## Y8Er4B3S9 in R-3m
ML-r2SCAN meta-GGA results
remark: 4f levels left out
estimated band gap: 0.0 eV

## rhombohedral CoScHfTiO6 in R3, rhombohedral
ML-r2SCANh results
estimated band gap: 1.9 eV

## LuSc9Al3Ni3 in P-3m1
ML-r2SCAN meta-GGA results
estimated band gap: 0.0 eV

## Ba2CBi in Cc
ML-r2SCAN+rVV10 results
estimated band gap: 0.8 eV

## Mn2Ir9Zn in P4/mmm
ML-r2SCAN meta-GGA results
estimated band gap: 0.0 eV

## tetragonal ScCr3As3 in P4/nmm, tetragonal
ML-r2SCAN+rVV10 results
estimated band gap: 0.0 eV

## tetragonal Y2SiS in I4_1/amd, tetragonal
ML-r2SCAN+rVV10 results
estimated band gap: 0.0 eV

## hexagonal Ba12AlGa3N12 in P-6m2, hexagonal
ML-r2SCAN+rVV10 results
estimated band gap: 0.5 eV

## rhombohedral AgCr3Cl8 in R-3m, rhombohedral
ML-r2SCAN+U+rVV10 results
estimated band gap: 0.0 eV

## Cs3GaTe2Pt3 in P1
ML-r2SCAN+rVV10 results
estimated band gap: 0.8 eV

## trigonal Hf3CN in P3m1, trigonal
ML-r2SCAN meta-GGA results
estimated band gap: 0.0 eV

## CaGe4Sb6Te14 in Pnma
ML-r2SCANh results
estimated band gap: 1.0 eV

## tetragonal VLi5Zn2 in P-4m2, tetragonal
ML-r2SCAN meta-GGA results
estimated band gap: 0.0 eV

## TbInAg6As6Se6 in P63/m
ML-r2SCAN+rVV10 results
remark: 4f levels left out
estimated band gap: 0.3 eV

## trigonal Ge2Te3 in P-31m, trigonal
ML-r2SCAN meta-GGA results
estimated band gap: 0.0 eV

## Cs2VO3(OH) in P21
ML-r2SCAN+D4 results
estimated band gap: 4.3 eV